Machine-learning estimates, not calculations

- ferroelectric orthorhombic hafnium dioxide, (V_O–Mo_Hf) defect complex: estimated HSE06 E_bind (energy released on pairing) for Mo_Hf× + V_O• → (Mo_Hf-V_O)• 0.61 eV
- wurtzite aluminum nitride (space group P63mc, No. 186), (Mg_Al–As_N) defect complex: ML-predicted HSE06 (remark: shallow levels aren't counted) ε(3+/2+) − Ev 0.66 eV
- diamond cubic silicon (space group Fd-3m, No. 227), (C_i–V_Si) defect complex: ML-predicted HSE06 E_bind (energy released on pairing) for Fermi level at the conduction band minimum 2.72 eV
- monoclinic gallia, (V_Ga–Mo_Ga) defect complex: ML-estimated HSE06 (remark: shallow levels aren't counted) ε(0/−) − Ev 2.72 eV
- zinc-blende indium(III) phosphide, (Cd_In–As_In) defect complex: ML-estimated HSE06 E_bind (energy released on pairing) for As_In× + Cd_In′ → (As_In-Cd_In)′ 0.1 eV
- monoclinic zirconium oxide (space group P21/c, No. 14), migration of the Si_O–V_O pair, neutral charge state: surrogate r²SCAN migration barrier 2.6 eV
- h-BN (space group P63/mmc), C on B's site next to Zn on B's site: ML-estimated HSE06 E_bind (energy released on pairing) for neutral pair from neutral constituents 3.78 eV
- zinc-blende GaAs (space group F-43m), Cl on As's site next to O on As's site: ML-HSE06 E_bind (energy released on pairing) for neutral pair from neutral constituents 1.07 eV
- HfZrO4 (space group Pc), Be on Hf's site next to Sr on Hf's site, an ordered alloy: ML-predicted HSE06 E_bind (energy released on pairing) for Fermi level at the conduction band minimum -0.04 eV
- IGZO (InGaZnO4) (space group P2/m, No. 10), (Sr_Ga–Mg_Zn) defect complex, ordered alloy: ML-estimated HSE06 E_bind (energy released on pairing) for Mg_Zn× + Sr_Ga× → (Mg_Zn-Sr_Ga)× 0.02 eV
- SnO2 (space group P42/mnm), Ti migration by the interstitial mechanism, rutile, charge +2: surrogate HSE06 migration barrier 1.15 eV
- 4H-silicon carbide, (Ga_C–Cu_C) defect complex: surrogate HSE06 E_bind (energy released on pairing) for Cu_C• + Ga_C× → (Cu_C-Ga_C)• 1.1 eV
- Al2O3 (space group R-3c), Fe migration by the vacancy mechanism, corundum, on Al's site, paired with a vacancy of Al, charge -1: ML-estimated r²SCAN migration barrier 2.7 eV
- wurtzite ZnO (space group P63mc), Mg on Zn's site next to interstitial Ni: ML-estimated HSE06 E_bind (energy released on pairing) for Mg_Zn× + Ni_i•• → (Mg_Zn-Ni_i)•• -0.02 eV
- W (space group Im-3m), Be migration by the vacancy mechanism, bcc, on W's site, paired with a vacancy of W: ML-r²SCAN migration barrier 1.81 eV
- ordered zinc-blende SiGe (space group F-43m, No. 216), Ba hopping between interstitial positions, 2+ charge state: surrogate r²SCAN migration barrier 1.6 eV